Machine-learning estimates, not calculations

We ran estimated HSE06 on a pair made of Ni in an interstitial position and Sn on a lattice site in cubic diamond (carbon) and found that its association energy (energy cost of separating the pair) for neutral pair from neutral constituents is 0.55 eV.
When La on Hf's site next to Re on Hf's site in monoclinic HfO2 (P21/c) is calculated with ML-HSE06, the association energy (energy cost of separating the pair) for (La_Hf-Re_Hf)^• formed from La_Hf′ + Re_Hf^•• is 0.67 eV.
We ran surrogate HSE06 on C on N's site next to interstitial vanadium (V, which isn't a vacancy) in wurtzite GaN (P63mc) and found that its association energy (energy cost of separating the pair) for (C_N-vanadium_i)^•• formed from C_N′ + vanadium_i^••• is 2.31 eV.
We ran ML-HSE06 on a pair made of F in an interstitial position and Cl on a lattice site in Si (silicon) and found that its association energy (energy cost of separating the pair) for Fermi energy at the conduction band edge is 1.75 eV.